# Properties predicted by machine learning for materials that may not exist (not calculations)

Q: What does ML-r2SCAN+rVV10 give for TlSb5S8 (Pc)?
A: The estimated SOC-corrected band gap is 1.53 eV.

Q: What does ML-r2SCAN+rVV10 give for monoclinic Na$_{2}$CeBiS$_{4}$ (P2/m, No. 10)?
A: The estimated SOC-corrected band gap is 0.30 eV.

Q: What does ML-r2SCANh give for triclinic Mg$_{24}$Hf$_{5}$RuN$_{24}$ (P1, No. 1)?
A: The estimated SOC-corrected band gap is 1.33 eV.

Q: What does ML-r2SCAN+rVV10 give for Ge3Os2Te6 (Cm)?
A: The estimated SOC-corrected band gap is 0.25 eV.

Q: What does ML-hybrid DFT (HSE06) give for monoclinic CdSn$_{2}$Se$_{4}$ (C2, No. 5)?
A: The estimated SOC-corrected band gap is 0.83 eV.

Task: estimate the ML-DFT (r2SCAN) result for rhombohedral Mg$_{3}$Rh$_{4}$Sb (R-3m, No. 166).
Answer: estimated SOC-corrected band gap 0.00 eV

Q: What does ML-hybrid DFT (HSE06) give for triclinic Lu$_{2}$BeO$_{4}$ (P-1, No. 2)?
A: The estimated SOC-corrected band gap is 5.77 eV.

Task: estimate the ML-DFT (r2SCAN) result for monoclinic PbInF$_{7}$ (P2$_{1}$, No. 4).
Answer: estimated SOC-corrected band gap 2.67 eV

Task: estimate the ML-DFT (r2SCAN) result for trigonal Ta$_{3}$Mn$_{3}$Al$_{3}$Cu$_{2}$Ir$_{4}$ (P3m1, No. 156).
Answer: estimated SOC-corrected band gap 0.00 eV

Task: estimate the ML-hybrid DFT (HSE06) result for triclinic K$_{4}$W$_{5}$Li$_{20}$ (P1, No. 1).
Answer: estimated SOC-corrected band gap 0.07 eV

Task: estimate the ML-hybrid DFT (HSE06) result for triclinic C$_{28}$H$_{20}$Cl$_{6}$B$_{4}$ (P-1, No. 2).
Answer: estimated SOC-corrected band gap 2.58 eV

Task: estimate the ML-hybrid DFT (HSE06) result for hexagonal Li$_{10}$Cu$_{2}$H$_{8}$C$_{19}$N$_{8}$O$_{8}$ (P6$_{3}$, No. 173).
Answer: estimated SOC-corrected band gap 3.25 eV

Q: What does ML-DFT (r2SCAN) give for orthorhombic VTe$_{4}$P$_{3}$O$_{18}$ (Fdd2, No. 43)?
A: The estimated SOC-corrected band gap is 1.69 eV.

Task: estimate the ML-DFT (r2SCAN) result for YPt2As2 (P4/nmm).
Answer: estimated SOC-corrected band gap 0.00 eV

Q: What does ML-hybrid DFT (HSE06) give for Yb2ScNbO6 (Fm-3m)?
A: The estimated SOC-corrected band gap is 1.13 eV.

Task: estimate the ML-DFT (r2SCAN) result for monoclinic Y$_{20}$Hf$_{2}$In$_{3}$Au$_{5}$ (C2/c, No. 15).
Answer: estimated SOC-corrected band gap 0.00 eV